Crystal; Space group; Case; Functional; Remark; Result
Ti11B18C2; P-6m2; (10-10) surface; ML-r²SCAN; -; work function Φ 4.11 eV
ordered Cd0.8Zn0.2Se; No. 36; -; ML-r²SCAN; -; bulk elastic modulus 54 GPa
amorphous Ta38La35B27 oxide; -; -; ML-r²SCAN+rVV10; a learned potential made the glass; mass density 6.32 g/cm3
Ge(111)/NiAs2 interface; -; -; ML-r²SCAN; -; specific interfacial energy 0.81 J/m²